Estimates from a network trained on simulations for materials that may not exist (not first-principles results).

Within ML-r2SCAN meta-GGA, amorphous As51Si23S26 (remark: a learned potential made the glass) is found to have a zero-frequency dielectric constant of 9.

Within ML-r2SCAN meta-GGA, a dilute Te solute in fcc In is found to have an E_sol relative to the pure solute element of 0.1 eV.

a Cu₃Al (001) [Pmmn] contact on PdSe (001) [P4₂/mbc] was studied in ML-r²SCAN+rVV10 with HSE06 band edges (remark: this method failed a lab check), where its electron injection barrier equals 0.2 eV.

Li on Hg's site in AgCuHgSiS4 in I-4 was studied in ML-r²SCAN with HSE06 band edges (remark: further charges may be stable), where its E(0/−) - E_VBM equals 0.1 eV.